Estimates for ideal, clean interfaces

1. NbGe2 (10-11) grown on ZrS (001): ML-estimated r2SCAN+rVV10 work per unit area to separate the interface into two free surfaces 1.05 J m⁻²
2. Nb2GaC (0001) grown on SrPd5 (10-10): ML-estimated r2SCAN+rVV10 work per unit area to separate the interface into two free surfaces 4.83 J m⁻²
3. MnSb (10-10) grown on PdGa (100): ML-estimated r2SCAN+rVV10 work per unit area to separate the interface into two free surfaces 1.5 J m⁻²
4. LaGa2 (10-11) grown on Ru (10-11): ML-estimated r2SCAN+rVV10 work per unit area to separate the interface into two free surfaces 3.47 J m⁻²
5. P21/m Ta2Se3(10-1) on F-43m BP(100): ML-estimated r2SCAN+rVV10 (remark: this method failed a lab check: work of separation) work per unit area to separate the interface into two free surfaces 0.85 J m⁻²
6. ZrPtGe (100) grown on Ni2B (101): ML-estimated r2SCAN+rVV10 work per unit area to separate the interface into two free surfaces 4.31 J m⁻²
7. TiAl3 (112) grown on Mg (10-10): ML-estimated r2SCAN+rVV10 work per unit area to separate the interface into two free surfaces 1.8 J m⁻²
8. YAg (100) grown on TiAl (101): ML-estimated r2SCAN+rVV10 work per unit area to separate the interface into two free surfaces 2.73 J m⁻²
9. CoSn (20-21) grown on rhombohedral Ga2O3 (10-11): ML-estimated r2SCAN+rVV10 (remark: this method failed a lab check: work of separation) work per unit area to separate the interface into two free surfaces 1.56 J m⁻²
10. Rh (100) grown on Nd2O2S (0001): ML-estimated r2SCAN+rVV10 (remark: this method failed a lab check: work of separation) work per unit area to separate the interface into two free surfaces 1.8 J m⁻²
11. Li (110)/Mg-ended KMgF3 (001) interface: ML-estimated r2SCAN+rVV10 (remark: this method failed a lab check: a work of adhesion's change between two substrates) reversible work per unit area to separate the interface into two free surfaces 0.59 J m⁻²
12. LaRh2 (110) grown on ErMg (110): ML-estimated r2SCAN+rVV10 work per unit area to separate the interface into two free surfaces 3.19 J m⁻²
13. MnIr (112) grown on BaPd (010): ML-estimated r2SCAN+rVV10 work per unit area to separate the interface into two free surfaces 1.97 J m⁻²
14. YZn (100) grown on AgCoO2 (0001): ML-estimated r2SCAN+rVV10 (remark: this method failed a lab check: work of separation) work per unit area to separate the interface into two free surfaces 3.46 J m⁻²
15. GdNbO4 (110) grown on CaF2 (111): ML-estimated r2SCAN+rVV10 work per unit area to separate the interface into two free surfaces 0.83 J m⁻²
16. Ni (110) grown on CoAl (111): ML-estimated r2SCAN+rVV10 work per unit area to separate the interface into two free surfaces 5.06 J m⁻²
17. Ag2SO4 (001) grown on K3Sb (0001): ML-estimated r2SCAN+rVV10 work per unit area to separate the interface into two free surfaces 1.26 J m⁻²
18. Zr2Se (100) grown on CoSi2 (110): ML-estimated r2SCAN+rVV10 work per unit area to separate the interface into two free surfaces 2.19 J m⁻²
19. P-6m2 TaN(10-11) on Pm-3m LuPd(110): ML-estimated r2SCAN+rVV10 work per unit area to separate the interface into two free surfaces 3.13 J m⁻²
20. YMg (100) grown on BaHI (001): ML-estimated r2SCAN+rVV10 (remark: this method failed a lab check: work of separation) work per unit area to separate the interface into two free surfaces 0.5 J m⁻²
21. Fm-3m Rh(110) on P63/mmc Li3As(10-10): ML-estimated r2SCAN+rVV10 (remark: this method failed a lab check: work of separation) work per unit area to separate the interface into two free surfaces 2.16 J m⁻²
22. Sn (101) grown on NbC (100): ML-estimated r2SCAN+rVV10 work per unit area to separate the interface into two free surfaces 1.11 J m⁻²
23. Pm-3m YB6(111) on Pbam Ca2SnO4(010): ML-estimated r2SCAN+rVV10 (remark: this method failed a lab check: work of separation) work per unit area to separate the interface into two free surfaces 2.03 J m⁻²
24. P63/mmc Hf(0001) on Imm2 Cu2GeTe3(121): ML-estimated r2SCAN+rVV10 work per unit area to separate the interface into two free surfaces 2.63 J m⁻²